Approximate values from a learned model for possibly hypothetical materials (not first-principles results).

an ML model of a dielectric-dependent hybrid+SOC run on SrSnO3/K0.5Ag0.5NbO3 on BaTiO3(001) (remark: this method failed a lab check) finished: hole barrier from the first layer into the second = -1.03 eV
ML-r2SCAN run on tetragonal Au4O9Sm2 [P4_2/mnm] finished: bulk modulus = 123 GPa
ML-PBEsol run on Sc3S4 [Cmmm] finished: phonon-limited resistivity at 300 K = 20.0 μΩ cm
ML-r2SCAN run on tetragonal B3CoRe3 (112) [I4/mmm] finished: surface energy = 2.83 J/m2